# Learned estimates of DFT results for materials that may not exist (not simulated directly)

We ran ML-r2SCAN on SmZr₃Cr₉Ni₃C₄ (space group Pm-3m) and found that its formation energy per atom is -0.14 eV/atom.

When Be₅Y₂O₈ (space group Immm) is calculated with ML-r2SCAN, the formation energy per atom is -3.10 eV/atom.

When NaLiWO3 (space group I41md) is calculated with ML-r2SCAN, the formation energy per atom is -2.05 eV/atom.

When SrPt(BO₃)₂ (space group R-3) is calculated with ML-r2SCAN, the formation energy per atom is -2.21 eV/atom.

We ran ML-r2SCANh on Mg₈Cd₇SnO₁₆ (space group P-1) and found that its formation energy per atom is -2.03 eV/atom.

When Ca₃PtGa₃Si₂ (space group P-62m) is calculated with ML-r2SCAN, the formation energy per atom is -0.69 eV/atom.

We ran ML-r2SCAN+rVV10 on NiWO₄N (space group Cmmm) and found that its formation energy per atom is -1.45 eV/atom.

We ran ML-r2SCAN on Mn7Re4O19 (space group C2/m) and found that its formation energy per atom is -1.88 eV/atom.

We ran ML-PBEsol on Ru₂CuSb (space group P4/mmm) and found that its formation energy per atom is 0.06 eV/atom.

We ran ML-r2SCAN on Sc₄GaC₂As (space group P-6m2) and found that its formation energy per atom is -0.80 eV/atom.

We ran ML-r2SCAN on Cu₅ZnGe (space group C222₁) and found that its formation energy per atom is 0.00 eV/atom.

When NaPd₂Te₃ (space group R-3m) is calculated with ML-r2SCAN, the formation energy per atom is -0.54 eV/atom.